Output of a DFT surrogate.

compound; symmetry; case; method; remark; result
Na5SiP3; R3; -; ML-r²SCAN+rVV10; -; electron effective mass 0.89 m_e
Ba solute in Al at 400 K; -; -; ML-r2SCAN; -; free energy change per solute atom on segregation from the bulk to grain boundaries -2.27 eV
cubic FeNi3(111) on tetragonal CuInSe2(110); -; -; ML-r²SCAN+rVV10; this method failed a lab check; interfacial work of separation 1.77 J m-2
La3CuGeSe7; P63; -; ML-r²SCAN+rVV10; -; isotopically pure average lattice thermal conductivity at room temperature (r2SCAN, BTE) 1.92 W/m-K
LiCaAs; Pnma; (102) surface, from the bulk band edges; ML-HSE06; -; ionization potential 3.58 eV
yttrium iron silicide (Y3Fe4Si6); Cmmm; -; ML-r2SCAN; -; shear modulus 79 GPa
Na8SbNb7O24; R3; -; ML-r2SCAN; -; mean linear CTE at room temperature 13.0 ×10⁻⁶ K⁻¹
silver gold arsenide (Ag2Au6As); P-62m; -; ML-r2SCAN; -; ωp 5.43 eV
amorphous HfO2 covered by Y3Ir, with 4.5 O/nm² at the interface; -; -; ML-r2SCAN; a learned potential made the glass; rigid work of separation 3.67 J m-2
V3Sn contact to Si(100); -; -; ML-r²SCAN with HSE06 band edges; this method failed a lab check; n-type barrier height 0.42 eV
cubic CdS(100) on cubic PtSn2(110); -; -; ML-r²SCAN+rVV10; this method failed a lab check; interfacial work of separation 0.88 J m-2
Ir3Mn2Ru4Zn2Al; I4/mmm; -; ML-r2SCAN; -; bulk modulus K 233 GPa
Fe3Si contact to BP(001); -; -; ML-r2SCAN; -; areal energy density of the interface 2.33 J m-2
WZr on amorphous SiO2; -; -; ML-r2SCAN; a learned potential made the glass; rigid work of separation 2.75 J m-2
monoclinic PbTi3O7(101) on tetragonal NbRu(101); -; -; ML-r²SCAN+rVV10; this method failed a lab check; interfacial work of separation 2.41 J m-2
gallium aluminum oxide (GaAl3O6); R-3; vanadium-for-gallium substitution; ML-HSE06; further charges may be stable; (+1/0) donor level above the valence band 2.74 eV
cubic CdF2(110) on orthorhombic FeSe2(101); -; -; ML-r²SCAN+rVV10; this method failed a lab check; interfacial work of separation 0.57 J m-2
thulium platinum antimonide (TmPtSb); F-43m; C_{Sb} defect, at the defect's most favorable μ limit; ML-r²SCAN with HSE06 band edges; further charges may be stable; defect formation energy at mid-gap 4.78 eV
LiErS2; Cm; interstitial Li, in the growth that favours it most; ML-r²SCAN with HSE06 band edges; further charges may be stable; defect formation energy at mid-gap -0.64 eV
amorphous Si88Mg7Ti5 oxynitride with 39% N; -; -; ML-r2SCAN; a learned potential made the glass; formation energy -2.11 eV/atom
intermetallic AlV2Ga3Ru6; C2/m; -; ML-r2SCAN; -; estimated band gap 0.00 eV
Si0.125Ge0.875/Si0.625Ge0.375 on Si0.75Ge0.25(001); -; -; ML-HSE06 with spin–orbit coupling; this method failed a lab check; conduction band offset of Si0.625Ge0.375 with respect to Si0.125Ge0.875 -0.21 eV
RbYMnP3O13; P-1; (10-2) surface; ML-RPBE; -; RPBE adsorption energy of O 3.12 eV
rhombohedral Sb(01-15) on top of monoclinic MnPS3(001); -; -; ML-r²SCAN+rVV10 with HSE06 band edges; this method failed a lab check; n-type barrier height 0.60 eV